Within ML-r2SCAN + spin-orbit coupling, AgAlS2O8 (space group P-3) is found to have a valence-band spin splitting of 0.00 meV.
Mg12ScGe6 (space group R-3m) was studied in ML-r2SCAN meta-GGA, where its θ_Debye equals 377 K.
Within ML-r2SCAN meta-GGA, Ca2Y5La2 (space group P-1) is found to have a 44 component of the elastic stiffness tensor in Voigt notation of 17.1 GPa.
Au6Pd17ScMg4Hf (space group P3m1) was studied in ML-r2SCAN meta-GGA, where its bulk modulus B equals 152 GPa.
Within ML-r2SCAN meta-GGA, Pt6Sc5Sb (space group Immm) is found to have a reflectivity at 550 nm of 48.5 %.
the InxGa1−xAs (x = 0.5625)/In0.4375Al0.375Ga0.1875As interface on AlAs(110) was studied in ML-HSE06 + spin-orbit coupling, where its predicted energy gap of In0.4375Al0.375Ga0.1875As equals 1.32 eV.
Within ML-r2SCAN meta-GGA, Mg8GeSbAu6 (space group C2/m) is found to have an interband contribution to ε_2 at 1.5 eV of 27.4.
Within ML-r2SCAN meta-GGA, AgSr4Ba3 (space group P4/mmm) is found to have a 66 component of the elastic stiffness tensor in Voigt notation of 8.5 GPa.